HfBiMnNiSi<sub>2</sub> (space group P2<sub>1</sub>/m)
functional: ML-r2SCAN+rVV10
abs(P(E<sub>F</sub>)): 0.3 %

tetragonal Ba<sub>4</sub>Sb<sub>2</sub>O(001) deposited on cubic SnTe(110), lattice match 2
functional: ML-r2SCAN+rVV10 with HSE06 band edges
CBO (Ba<sub>4</sub>Sb<sub>2</sub>O relative to SnTe): 0.46 eV

La<sub>8</sub>Ga<sub>5</sub>Ag<sub>2</sub>Pd<sub>5</sub> intermetallic (space group I4/mmm)
functional: ML-r2SCAN
total DOS at the Fermi energy: 0.557 per eV per atom

yttrium zinc titanium oxide (YZn<sub>3</sub>Ti<sub>4</sub>O<sub>12</sub>) (space group P-1)
functional: ML-r2SCAN+U
transverse speed of sound: 4.07 km s⁻¹

ZnSe2O5 (space group Pbcn), at 300 K
functional: ML-r2SCAN+U
C<sub>V</sub>: 2.40 MJ/(m³ K)

NiAl(110)/Li<sub>2</sub>SiO<sub>3</sub>(100)
functional: ML-r2SCAN+rVV10
metal–substrate distance: 2.38 Å

Ga<sub>12</sub>Ge<sub>3</sub>Bi<sub>2</sub>As<sub>8</sub>Se<sub>9</sub> (space group P-6)
functional: ML-HSE06
predicted smallest same-k valence-to-conduction gap with SOC: 0.76 eV

barium tungsten oxide (Ba<sub>2</sub>WO<sub>5</sub>) (space group Cmcm), (001) surface, from the bulk band edges
functional: ML-r2SCAN
electron affinity: 1.20 eV

YZr3N5 (space group Cmcm)
functional: ML-r2SCAN
density: 6.19 g/cm3

niobium nickel boride (Nb<sub>3</sub>NiB<sub>7</sub>) (space group P-4m2)
functional: ML-r2SCAN
−ε<sub>1</sub>/ε<sub>2</sub> at 633 nm: 0.14

LaErZrTiB<sub>8</sub> (space group Pbam)
functional: ML-r2SCAN
abs. cross section per particle volume (small sphere in water, 400–700 nm): 13.8 μm²/μm³

barium lutetium indium telluride (Ba<sub>2</sub>LuInTe<sub>5</sub>) (space group Cmc2<sub>1</sub>), temp. 300 K
functional: ML-r2SCAN+rVV10
median phonon lifetime (heat-carrying modes): 13.8 ps

lanthanum bismuth fluoride (LaBiF<sub>6</sub>) (space group Fm-3m)
functional: ML-r2SCAN
vibrational Helmholtz energy A<sub>vib</sub> at 600 K: -183 meV atom⁻¹

LaSr<sub>3</sub>Ag<sub>8</sub> intermetallic (space group R3m)
functional: ML-r2SCAN
average interband dielectric loss factor ε″ over the 800–2500 nm band: 44.3

CsAgBi<sub>4</sub>Te<sub>5</sub>Se<sub>5</sub> (space group P2<sub>1</sub>2<sub>1</sub>2<sub>1</sub>)
functional: ML-r2SCAN+rVV10 and r2SCAN
frequency of the strongest IR mode: 84 1/cm

lithium copper indium sulfide (LiCu<sub>7</sub>In<sub>8</sub>S<sub>16</sub>) (space group I-4), temp. 300 K
functional: ML-r2SCAN
percentage of κ<sub>lat</sub> carried by phonon coherences: 3.6